Formula; Space group; System; Method; Remark; Result
Na2Bi2B2TeO10; P21/c; -; ML-r2SCAN; -; density of states effective mass of holes 6.6 mₑ
monoclinic La-Zr-Zn compound La₂ZrZn₂; C2/m; -; ML-r2SCAN; -; visible light transmittance of a 10 nm film 21.2 %
monoclinic NiHf₂O₁₀P₂; P2₁/c; -; ML-HSE06; -; refractive index 1.79
orthorhombic BaAgCuS₂ (barium silver copper sulfide); Cmme; -; ML-r²SCAN+rVV10 shifted to the HSE06 gap; -; direct optical absorption onset E_onset at 10 μm⁻¹ 3.15 eV
La7PuVTe12; P2/m; -; ML-r²SCAN+rVV10; -; spin polarization at the Fermi level 71 %
orthorhombic InSi₂P; Pnnm; -; ML-r²SCAN and r²SCAN+rVV10; -; lattice contribution to the static dielectric constant 1.68
BaMn2Sb2; I4/mmm; Sb vacancy; ML-r²SCAN+rVV10 with HSE06 band edges; further charges may be stable; (0/1-) thermodynamic transition level below the conduction band edge 0.06 eV
trigonal TiBaTeO₆; P-31c; temperature: 300 K; ML-r2SCAN; -; lattice thermal conductivity of a polycrystal with 100 nm grains 3.47 W/m·K
V9Zn5Ga4Ag5Ru12; P4/mmm; -; ML-r2SCAN; -; largest principal plasma frequency 3.28 eV
Mn5Os2B2; Cmce; -; ML-r2SCAN; -; K 185 GPa
orthorhombic NiAl₂Si₂ (nickel aluminum silicide); Immm; -; ML-r2SCAN; -; imaginary dielectric function ε2 (interband only) at 1.25 eV 17.5
K4Ba2MnPdBr12; C2/m; -; ML-r²SCAN+U+rVV10 shifted to the HSE06 gap; -; direct optical absorption onset E_onset at 10 μm⁻¹ 2.55 eV
Ca12Bi7Ge12AsO48; R-3; -; ML-r2SCAN; -; predicted spin-orbit-corrected direct band-gap energy 2.21 eV
Ca3Mg2Sn4Bi3Pd2; R-3m; -; ML-r²SCAN+rVV10; -; imaginary dielectric function ε2 (interband only) at 1.25 eV 21.4
rhombohedral Pd₃SnNi₂Nb₄Ti; R3; -; ML-r2SCAN; -; K 187 GPa
tetragonal ordered K₀.₅Li₂.₅CaThF₉; I-4m2; -; ML-r²SCAN shifted to the HSE06 gap; -; direct optical absorption onset E_onset at 1 μm⁻¹ 9.42 eV